Values estimated by a neural network for known or invented materials.

rhombohedral ordered Mg0.5Zn0.5Te (R3m), (11-20) surface; ML-r2SCAN+rVV10; ionization energy 5.72 eV
triclinic SrFe(CO3)2 (P-1); ML-HSE06; high-frequency relative permittivity 2.82
tetragonal Ta2Co2AlGe (P-4m2), (211) surface; ML-r2SCAN; vacuum work function 4.28 eV
orthorhombic Hf2Cr4Ge5 (Ibam), (010) surface; ML-RPBE; vacuum work function 4.38 eV
PbTiO3/KTa0.25Nb0.75O3 on KTaO3(001); an ML model of a dielectric-dependent hybrid + SOC (remark: this method failed a lab check); valence band step from KTa0.25Nb0.75O3 to PbTiO3 1.04 eV
AgMg(110)/Si-terminated La2SiO5(010) stack; ML-r2SCAN+rVV10 (remark: this method failed a lab check); interfacial cleavage energy 0.87 J m⁻²
bilayer RhTiV4; ML-r2SCAN+rVV10 (remark: this method failed a lab check); reversible work of separation per unit interface area 0.420 J m⁻²
monoclinic ZnAl2Se2S2 (C2); ML-r2SCAN; r2SCAN-calculated ε_inf 5.18
Sr2Li2SbP (P-3m1), at 300 K; ML-r2SCAN+rVV10; isotopically pure lattice thermal conductivity 3.04 W/m-K
amorphous Si-Lu-Sr-O-N (cation ratio Si:Lu:Sr = 75:15:10, N/(N+O) = 0.05); ML-r2SCAN+rVV10 (remark: a learned potential made the glass); E 76 GPa
orthorhombic PtS2O6 (Pmna); ML-r2SCAN (remark: without LO-TO splitting); highest optical phonon frequency at Γ 1164 cm-1
NiSi2(110) contact to 1L-PtS2; ML-r2SCAN+rVV10; work of adhesion W_adh for rigid separation 0.51 J m⁻²